These calculated values have been blurred a little, so none is exact.

Applied to Fe migration by the vacancy mechanism in BAs (F-43m, zinc-blende, on B's site, paired with a vacancy of B, charge -3, unpaired electrons: 1) (remark: If the spin changes on the way, to 3 unpaired electrons, the barrier in r2SCAN could be as low as 2.51 eV; In HSE06 the form with 3 unpaired electrons is 0.38 eV lower, and its own barrier is 2.86 eV; In r2SCAN, in the smaller cell, this record's own spin lies at only 2.30 eV at the highest saddle of the path with 3 unpaired electrons), approximate DFT-r2SCAN gives the energy at the top of the highest solute-atom jump as 1.15 eV.
The approximate DFT-HSE06 result for the bulk-to-interface segregation energy ΔE_seg (GaAs bulk reference) of Al- or Ga-site Cd at the Al0.5Ga0.5As-on-GaAs(001) interface (1.56×10¹⁴ per cm²) is about 0.0 eV.
In the approximate r²SCAN (VASP, relaxed) description of P for Ge in the film (site 6, with 7 Ti, 1 Ge and 1 Si as neighbours) at a contact of amorphous Ti0.50(Si,Ge)0.50 on Si0.5Ge0.5, sample 4, the segregation energy relative to the bulk is about -1.19 eV.
Approximate DFT-r2SCAN puts the barrier to migration along the (0 0 1) plane for migration of the Ge_{Ti}–V_{Ti} pair in hexagonal Ti (P6_3/mmc, No. 194, hcp) at 0.8 eV.
The (2-/-) thermodynamic transition level above the valence band edge that approximate DFT-HSE06 assigns to Mg on Ga's site next to a vacancy of Ga in wurtzite GaN (P63mc) (remark: Mg_Ga–v_Ga can rearrange into a lower defect) is 1.5 eV.
In the approximate DFT-r2SCAN description of substitutional Bi on Ge or Si sites at the Si0.5Ge0.5/Si(110) interface (1.19×10¹⁴ per cm²) (remark: the alloy is an ordered stand-in), the bulk-to-interface segregation energy ΔE_seg (Si0.5Ge0.5 bulk reference) is about 0.02 eV.
The approximate DFT-HSE06 value of the (+/2+) thermodynamic transition level above the valence band edge for Si on La's site next to a vacancy of O in hexagonal La2O3 (P-3m1) is about 3.85 eV.
Using approximate DFT-r2SCAN, we find that the 3D migration barrier for Ag_{i} diffusion in Se1 Zn1 (+1 charge state) is 0.2 eV.
For reference, the approximate DFT-HSE06 (+/2+) thermodynamic transition level above the valence band edge for the (P_{Si} + B_{Si}) complex in zircon-type HfSiO4 is -0.4 eV.
In this work, the association energy (Hf_{In}^{+} + Mg_{In}^{0} ⇌ (Hf_{In}-Mg_{In})^{+}, positive if bound) for the (Mg_{In} + Hf_{In}) complex in bixbyite In2O3 (Ia-3, No. 206) at the approximate DFT-HSE06 level is about 0.26 eV.
For reference, the approximate DFT-r2SCAN bulk-to-interface segregation energy ΔE_seg (GaN bulk reference) for substitutional As on the N site at the AlN/GaN(0001) interface (0.71×10¹⁴ per cm²) is 0.04 eV.
Question: For interstitial vanadium diffusion in tetragonal O3 Sr1 Ti1 (I4/mcm, No. 140, tetragonal, +5 charge state), what is the 3D migration barrier in approximate DFT-HSE06? Answer: about 2.38 eV.
